Estimates, from a fitted model

For each compound: ML-estimated band gap [eV]; ML-estimated energy of formation [eV/at.]
Fm-3m Ba2CoMoS5.9Se0.1: 0.62 -1.3
P-3m1 CaCd5Sb4: 0.22 -0.31
Cd3As1.8P0.2: 0.17 -0.14
Sr2Br0.2Cl1.8O: 5.5 -3.0
In0.3Ga0.28As0.72P0.7: 1.0 -0.22
Ge0.03Ga0.95Sb0.97Te0.05: 0.70 -0.21
Rb3Y2MgAl3Se10: 2.7 -1.6
Tb4CuSn2S11: 1.6 -1.6